Machine-learning estimates for known or invented materials (not calculations):

According to ML-HSE06 + SOC, In0.9375Ga0.0625As/Al0.875Ga0.125As0.0625Sb0.9375 on GaSb(001) (remark: this method failed a lab check) has a hole barrier from the first layer into the second of -0.19 eV. According to ML-HSE06 + SOC, the interface of In0.0625Al0.6875Ga0.25N with In0.3125Al0.6875N, (0001) orientation, at the in-plane lattice constant of Al0.25Ga0.75N (remark: this method failed a lab check) has a hole barrier from the first layer into the second of -0.41 eV.